ML estimates for real and hypothetical materials.

crystal	symmetry	case	theory	lattice contribution to the thermal diffusivity [mm²/s]
La2Ta3O8S2	Pnnm	at 300 K	ML-DFT-r2SCAN	2.06
CdGaON	Pca2_1	calculated at 300 K	ML-DFT-r2SCAN	6.3
K2MnO2	Ibam	calculated at 300 K	ML-r2SCAN+rVV10	0.91
Sr3CrTe2S5	Pnma	calculated at 300 K	ML-r2SCAN+rVV10	0.68
AgScF4	Cmmm	calculated at 300 K	ML-DFT-r2SCAN	1.02
Sr2HfS4	Cmmm	calculated at 300 K	ML-DFT-r2SCAN	3.12
Ti3Co4Bi2Sb2	I-42m	calculated at 300 K	ML-DFT-r2SCAN	5.1
ZnBeO2	Pna2_1	calculated at 300 K	ML-DFT-r2SCAN	7.6
SrHfN2	I-42d	calculated at 300 K	ML-DFT-r2SCAN	3.54
Ga2S3	C2/m	at 300 K	ML-r2SCAN+rVV10	2.36
V(BF4)2	C2/m	at 300 K	ML-r2SCAN+U	0.82
Ba2LaAl3O8	P1	calculated at 300 K	ML-r2SCAN+U	0.90